compound & space group & case & method & remark & result \\
\hline
C18H10Br8ZnF4N2S2 & P-1 & - & ML-r2SCAN+rVV10 & - & shear modulus 6 GPa \\
Hf2CrRh & P4/mmm & (102) surface & ML-r²SCAN & - & work function 4.2 eV \\
GaTiTaO6 & P-421m & - & ML-r²SCAN & - & formation energy -2.9 eV/atom \\
GaMo$_{3}$O$_{6}$ & R3, #146 & oxygen-site vacancy (VO) & ML-r2SCAN with HSE06 band edges & further charges may be stable & transition level above valence band (0/-1) 2.2 eV \\
Rb$_{2}$TlNp$_{2}$O$_{7}$ & I4/mmm, #139 & - & ML-r²SCAN & - & hole mass 11 m_e \\
KLa$_{9}$Ti$_{4}$O$_{24}$ & I4/m, #87 & - & ML-r²SCAN & - & mean electron effective mass 7 m_e \\
glassy La$_{16.8}$Si$_{13.4}$Al$_{7.1}$O$_{62.7}$ & - & - & ML-r²SCAN & a learned potential made the glass & formation energy -3.4 eV/atom \\
melt-quenched amorphous molybdenum-hafnium-titanium-tungsten (64 at.% Mo, 20 at.% Hf, 9 at.% Ti and 7 at.% W) & - & - & ML-r²SCAN & a learned potential made the glass & density 11.1 g/cm³ \\
melt-quenched amorphous tungsten-magnesium (62 at.% W and 38 at.% Mg) & - & - & ML-r²SCAN & a learned potential made the glass & density 11.4 g/cm³ \\
glassy In$_{19.7}$P$_{16.1}$O$_{52.6}$N$_{11.5}$ & - & - & ML-r2SCAN+rVV10 & a learned potential made the glass & formation energy -1.9 eV/atom \\
SnO monolayer/Au(110) interface & - & - & ML-r2SCAN+rVV10 & - & unrelaxed work of separation 1.2 J/m² \\
RuFe$_{3}$ & Pm$\bar{3}$m, #221 & (100) facet & ML-LDA & - & work function 4.7 eV \\